Machine-learning estimates (not simulated directly):

Pt₂Si₃(0001)/AlInAs₂(100) [zincblende (110)] contact / ML-r2SCAN+rVV10 with HSE06 band edges (remark: this method failed a lab check) / barrier height ΦBn 0.76 eV
copper dialuminide (110)/SrSi₆N₈(100) contact / ML-r2SCAN+rVV10 with HSE06 band edges (remark: this method failed a lab check) / barrier height ΦBn 1.60 eV
chromium aluminum carbide (0001)/rubidium telluride (111) contact / ML-r2SCAN+rVV10 with HSE06 band edges (remark: this method failed a lab check) / barrier height ΦBn 0.10 eV
gold(111)/silver indium sulfide (101) contact, lattice match 2 / ML-r2SCAN+rVV10 with HSE06 band edges (remark: this method failed a lab check) / barrier height ΦBn 0.42 eV
Fm-3m Co(111) on Pcca BiGaO3(001) / ML-r2SCAN+rVV10 with HSE06 band edges (remark: this method failed a lab check) / barrier height ΦBn 0.85 eV
R-3m PtCoO2(01-12) on P21/c BaO2H2(001) / ML-r2SCAN+rVV10 with HSE06 band edges (remark: this method failed a lab check) / barrier height ΦBn 3.75 eV
P-31m Ta2N(10-10) on Fm-3m NaF(100) / ML-r2SCAN+rVV10 with HSE06 band edges (remark: this method failed a lab check) / barrier height ΦBn 1.64 eV
V₃B₄(001)/strontium hafnate (010) contact / ML-r2SCAN+rVV10 with HSE06 band edges (remark: this method failed a lab check) / barrier height ΦBn 1.90 eV